Estimated by a model fitted to DFT

- film of cubic lead sulfide (110) on half-Heusler niobium iron antimonide (110): surrogate r²SCAN+rVV10 work of separation 2.1 J/m²
- film of face-centered cubic rhodium(111) on MAX-phase Ti$_{2}$GaN(0001): surrogate r²SCAN+rVV10 work of separation 6.3 J/m²
- Cr(110) on ZnWO4(010) (wolframite structure): surrogate r²SCAN+rVV10 (remark: this method failed a lab check: a work of adhesion's change between two substrates) work of separation 1.87 J/m²
- film of α-CaF$_{2}$(111) on hexagonal thallium indium disulfide (0001): surrogate r²SCAN+rVV10 work of separation 0.23 J/m²
- film of orthorhombic lanthanum gallate (110) on corundum-type chromia(01$\bar{1}$2): surrogate r²SCAN+rVV10 work of separation 1.92 J/m²
- film of rhombohedral indium fluoride (0001) on rhombohedral thallium(I) oxide (0001): surrogate r²SCAN+rVV10 work of separation 0.51 J/m²
- cerium(001)/magnesium oxide (110) interface: surrogate r²SCAN+rVV10 (remark: this method failed a lab check: a work of adhesion's change between two substrates) work of separation 2.16 J/m²
- film of hexagonal yttrium disilicide (10$\bar{1}$1) on hexagonal ruthenium(10$\bar{1}$1): surrogate r²SCAN+rVV10 work of separation 3.91 J/m²